Learned estimates of DFT results

When amorphous In<sub>0.53</sub>Ga<sub>0.38</sub>Sn<sub>0.09</sub>O<sub>1.55</sub> is calculated with ML-r2SCAN (remark: a learned potential made the glass), the static dielectric constant is 14.5.
We ran ML-r2SCAN+rVV10 on amorphous Ge<sub>18</sub>Se<sub>57</sub>Te<sub>25</sub> (remark: a learned potential made the glass) and found that its Young's modulus is 15.1 GPa.
When FeCoPd<sub>2</sub>P<sub>2</sub> (space group No. 115) is calculated with ML-r2SCAN, the plasma frequency is 2.92 eV.
We ran ML-r2SCAN on Mg<sub>7</sub>Mn<sub>4</sub>Ga<sub>3</sub>Sn (space group No. 111) and found that its plasma frequency is 3.33 eV.